Estimates from a network trained on simulations (not first-principles results)

Within ML-DFT-r2SCAN, crystalline NbPdN2 on top of a-ZrO2 (remark: a learned potential made the glass) is found to have a rigid work of separation of 1.99 J m-2.

Within ML-DFT-r2SCAN, orthorhombic Mn8Cr3BiSe16 (space group #36) is found to have an estimated Eg of 0.00 eV.

Within ML-r2SCAN, quasi-harmonic to first order, SrCaTi7O16 (space group R-3) is found to have a direction-averaged linear expansion coefficient αL(300 K) computed with the r2SCAN functional of 9.4 ppm/°C.

hexagonal Ca6Zn5Ga6Co9 (space group #191) was studied in ML-DFT-r2SCAN, where its estimated Eg equals 0.00 eV.